Estimates from a network trained on simulations for real and hypothetical materials

[ML-r2SCAN+rVV10] Gd4O4S3 in Amm2: modulus of rigidity = 45.6 GPa
[ML-DFT (r2SCAN)] Ga2Sc5N3 in P31m: modulus of rigidity = 86 GPa
[ML-DFT (r2SCAN)] RuCr9CN3 in Cmcm: modulus of rigidity = 130 GPa
[ML-DFT (r2SCAN)] YLa3S6 in P21/m: modulus of rigidity = 31.5 GPa
[ML-DFT (r2SCAN)] AlAg3Ba3 in C2/m: modulus of rigidity = 9.2 GPa
[ML-DFT (r2SCAN)] Ni4GaAl6 in C2: modulus of rigidity = 79 GPa
[ML-DFT (r2SCAN)] Fe13Y6Pr3As38 in Cmme: modulus of rigidity = 60 GPa
[ML-DFT (r2SCAN)] Tc9B10Nb4 in P-6m2: modulus of rigidity = 186 GPa
[ML-DFT (r2SCAN)] Zr4SiC2P in P-6m2: modulus of rigidity = 109 GPa
[ML-r2SCAN+U] FeV2F8 in C2/m: modulus of rigidity = 35.5 GPa
[ML-DFT (r2SCAN)] CaPdAgSn in F-43m: modulus of rigidity = 20.2 GPa
[ML-r2SCAN+rVV10] ULa2Cs3S6 in Pm: modulus of rigidity = 21.2 GPa